# Predictions of a model fitted to DFT for real and hypothetical materials

| Crystal | Symmetry | Method | ε_ionic |
|---|---|---|---|
| Ca3NiPdO6 | R-3c | ML-r²SCAN+U and HSE06 | 9.4 |
| Ca2InSbO6 | R3 | ML-r²SCAN | 8.7 |